Estimated by a model fitted to DFT

{"formula": "hexagonal Sm (0001)/cubic ZrN (100) junction", "xc": "surrogate r2SCAN+rVV10", "interface separation energy [J m⁻²]": 2.26}
{"formula": "Pm-3m SmRh(110) on P-31c Ti6O(10-10)", "xc": "surrogate r2SCAN+rVV10", "interface separation energy [J m⁻²]": 3.4}
{"formula": "bcc W (110)/hexagonal Cd (0001) junction", "xc": "surrogate r2SCAN+rVV10", "interface separation energy [J m⁻²]": 2.71}
{"formula": "monoclinic TaTe2 (20-1)/trigonal NiTe2 (0001) junction", "xc": "surrogate r2SCAN+rVV10", "interface separation energy [J m⁻²]": 0.45}
{"formula": "Fm-3m ZrB12(110) on Pca21 ZrO2(110)", "xc": "surrogate r2SCAN+rVV10", "remark": "this method failed a lab check: work of separation", "interface separation energy [J m⁻²]": 2.87}
{"formula": "orthorhombic HfTe5 (010)/rhombohedral RbHoS2 (0001) junction", "xc": "surrogate r2SCAN+rVV10", "remark": "this method failed a lab check: work of separation", "interface separation energy [J m⁻²]": 0.33}
{"formula": "rhombohedral Ti5Al2C3 (0001)/cubic AlP (111)A junction", "xc": "surrogate r2SCAN+rVV10", "remark": "this method failed a lab check: work of separation", "interface separation energy [J m⁻²]": 3.22}
{"formula": "orthorhombic SrRuO3 (010)/tetragonal CuAu (001) junction", "xc": "surrogate r2SCAN+rVV10", "interface separation energy [J m⁻²]": 3.01}
{"formula": "P42/mnm Ti2N(110) on C2/c LaNbO4(010)", "xc": "surrogate r2SCAN+rVV10", "remark": "this method failed a lab check: work of separation", "interface separation energy [J m⁻²]": 1.88}
{"formula": "TiO2 (112) [I41/amd]/perovskite KMgH3 (110) junction", "xc": "surrogate r2SCAN+rVV10", "interface separation energy [J m⁻²]": 1.11}
{"formula": "tetragonal CoPt (100)/orthorhombic InBr (010) junction", "xc": "surrogate r2SCAN+rVV10", "remark": "this method failed a lab check: work of separation", "interface separation energy [J m⁻²]": 1.21}
{"formula": "Pm-3m ThTe(110) on Fm-3m Co(100)", "xc": "surrogate r2SCAN+rVV10", "interface separation energy [J m⁻²]": 2.96}
{"formula": "cubic LuRh2 (111)/rhombohedral Fe2O3 (0001) junction", "xc": "surrogate r2SCAN+rVV10", "remark": "this method failed a lab check: work of separation", "interface separation energy [J m⁻²]": 4.46}
{"formula": "monoclinic CuAl (001)/orthorhombic AuSn4 (001) junction", "xc": "surrogate r2SCAN+rVV10", "interface separation energy [J m⁻²]": 1.86}
{"formula": "orthorhombic ScGe (111)/tetragonal CuAlSe2 (103) junction", "xc": "surrogate r2SCAN+rVV10", "remark": "this method failed a lab check: work of separation", "interface separation energy [J m⁻²]": 1.29}
{"formula": "film of K (110) on graphite-type C (0001)", "xc": "surrogate r2SCAN+rVV10", "remark": "this method failed its lab check", "work of interfacial separation per unit area [J m⁻²]": 0.49}
{"formula": "c-BN (110)/cubic PbTe (110) junction", "xc": "surrogate r2SCAN+rVV10", "interface separation energy [J m⁻²]": 0.45}
{"formula": "AuCu3-type TmIn3 (111)/hcp Er (0001) junction", "xc": "surrogate r2SCAN+rVV10", "interface separation energy [J m⁻²]": 2.45}
{"formula": "tetragonal BaCu2O2 (001)/tetragonal SrS2 (001) junction", "xc": "surrogate r2SCAN+rVV10", "interface separation energy [J m⁻²]": 1.28}
{"formula": "tetragonal Mo3B2 (110)/hexagonal MgTe (10-10) junction", "xc": "surrogate r2SCAN+rVV10", "remark": "this method failed a lab check: work of separation", "interface separation energy [J m⁻²]": 1.69}
{"formula": "Pmmn TaNi3(001) on Pm-3m SmRh(111)", "xc": "surrogate r2SCAN+rVV10", "interface separation energy [J m⁻²]": 3.76}
{"formula": "cubic Nb3Sn (110)/hexagonal Hf5Si3 (10-10) junction", "xc": "surrogate r2SCAN+rVV10", "interface separation energy [J m⁻²]": 5.27}
{"formula": "cubic TiRu (110)/hexagonal Zr (0001) junction", "xc": "surrogate r2SCAN+rVV10", "interface separation energy [J m⁻²]": 4.34}
{"formula": "film of La (001) on W-terminated W2B (001)", "xc": "surrogate r2SCAN+rVV10", "remark": "this method has passed no lab check, and failed one on pairs that react", "work of interfacial separation per unit area [J m⁻²]": 2.99}
{"formula": "orthorhombic SrBi2Ta2O9 (100)/cubic AlAs (100) junction", "xc": "surrogate r2SCAN+rVV10", "interface separation energy [J m⁻²]": 2.89}
{"formula": "film of Ce (001) on Mo2B (101)", "xc": "surrogate r2SCAN+rVV10", "remark": "this method has passed no lab check, and failed one on pairs that react", "work of interfacial separation per unit area [J m⁻²]": 3.68}
{"formula": "MAX-phase Ti2AlN (0001)/tetragonal CdZnTe2 (100) [zincblende (110)] junction", "xc": "surrogate r2SCAN+rVV10", "remark": "this method failed a lab check: work of separation", "interface separation energy [J m⁻²]": 2.34}
{"formula": "tetragonal TiGa3 (101)/orthorhombic PtSi (011) junction", "xc": "surrogate r2SCAN+rVV10", "interface separation energy [J m⁻²]": 2.4}
{"formula": "fcc Ni (111)/tetragonal FePt (001) junction", "xc": "surrogate r2SCAN+rVV10", "interface separation energy [J m⁻²]": 4.59}
{"formula": "Ta(110) on K-ended KMgF3(001) (cubic perovskite structure)", "xc": "surrogate r2SCAN+rVV10", "remark": "this method failed a lab check: a work of adhesion's change between two substrates", "work of interfacial separation per unit area [J m⁻²]": 0.44}
{"formula": "CsCl-type SmRh (110)/trigonal GeO2 (10-11) junction", "xc": "surrogate r2SCAN+rVV10", "remark": "this method failed a lab check: work of separation", "interface separation energy [J m⁻²]": 2.87}
{"formula": "Chevrel-phase Mo3Te4 (10-11)/pyroxene-type BiGaO3 (100) junction", "xc": "surrogate r2SCAN+rVV10", "remark": "this method failed a lab check: work of separation", "interface separation energy [J m⁻²]": 0.51}